Estimated by a model fitted to DFT

{"compound": "4H-SiC", "space_group": "P63mc", "system": "complex formed by fluorine at the carbon position and boron at the silicon position (F_C–B_Si)", "method": "ML-estimated HSE", "E_b for B_Si⁻¹ + F_C⁺¹ ⇌ (B_Si–F_C)⁰ (positive means attraction) [eV]": 1.64}
{"compound": "bixbyite Sc2O3", "system": "complex formed by tantalum at the scandium position and tin at the scandium position (Ta_Sc–Sn_Sc)", "method": "estimated HSE", "remark": "shallow levels aren't counted", "(0/-1) level relative to the valence band maximum [eV]": 4.99}
{"compound": "C", "space_group": "Fd-3m", "system": "complex formed by a chromium interstitial defect and an oxygen substitutional (Cr_i–O_C)", "method": "ML-HSE", "E_b for O_C⁰ + Cr_i⁺¹ ⇌ (O_C–Cr_i)⁺¹ (positive means attraction) [eV]": 3.92}
{"compound": "wurtzite AlN", "system": "complex formed by a cobalt interstitial defect and beryllium at the aluminum position (Co_i–Be_Al)", "method": "surrogate HSE", "remark": "shallow levels aren't counted", "(+1/0) level's depth below the conduction band minimum [eV]": 3.18}
{"compound": "h-BN", "system": "complex formed by a copper interstitial defect and a boron-on-nitrogen antisite (Cu_i–B_N)", "method": "ML-estimated HSE", "E_b for B_N⁰ + Cu_i⁺¹ ⇌ (B_N–Cu_i)⁺¹ (positive means attraction) [eV]": 1.57}
{"compound": "tungstenite (WS2)", "space_group": "P63/mmc", "system": "complex formed by magnesium at the tungsten position and copper at the tungsten position (Mg_W–Cu_W)", "method": "surrogate HSE", "E_b for neutral pair from neutral constituents (positive means attraction) [eV]": 1.1}
{"compound": "HfO2", "space_group": "Pca21", "system": "Ca on Hf's site next to Re on Hf's site", "method": "surrogate HSE", "remark": "shallow levels aren't counted", "(-6/-7) level relative to the valence band maximum [eV]": 5.86}
{"compound": "rock salt MgO", "system": "complex formed by a manganese interstitial defect and a magnesium vacancy defect (Mn_i–v_Mg)", "method": "ML-predicted HSE", "remark": "shallow levels aren't counted", "(+2/+1) level's depth below the conduction band minimum [eV]": 5.67}
{"compound": "hexagonal La2O3", "system": "complex formed by an oxygen vacancy defect and carbon at the oxygen position (v_O–C_O)", "method": "surrogate HSE", "E_b for Fermi level in the middle of the gap (positive means attraction) [eV]": -0.48}
{"compound": "zinc blende GaP", "system": "complex formed by a potassium interstitial defect and silicon at the gallium position (K_i–Si_Ga)", "method": "ML-predicted HSE", "E_b for Fermi level at the valence band maximum (positive means attraction) [eV]": -0.36}
{"compound": "diamond-cubic Si", "system": "niobium–vacancy pair moving on the silicon sublattice, charge state +2", "method": "ML-predicted r²SCAN", "migration barrier [eV]": 2.06}
{"compound": "alpha-Ge", "system": "complex formed by a copper interstitial defect and a sulfur substitutional (Cu_i–S_Ge)", "method": "ML-predicted HSE", "E_b for Fermi level in the middle of the gap (positive means attraction) [eV]": 0.71}